Machine-learning estimates, not calculations

With ML-r²SCAN+rVV10, we obtain for Cd(0001) on Sn-ended Ti2SnC(0001) (211 MAX structure) (remark: this method has passed no lab check, and failed one on pairs that react) a work of separation of 1.18 J/m2.

Calculations on a Co₂FeAl(111) (Fm3̄m)/PtAl(110) (P2₁3) stack with ML-r²SCAN+rVV10 yield a work of separation of 3.73 J/m2.

With ML-r²SCAN+rVV10, we obtain for Pm-3m ThRh3(111) on Fd-3m LuIr2(111) a work of separation of 3.9 J/m2.

With ML-r²SCAN+rVV10, we obtain for a W(100) (Im3̄m)/SrTe(100) (Fm3̄m) stack (remark: this method failed a lab check: work of separation) a work of separation of 1.37 J/m2.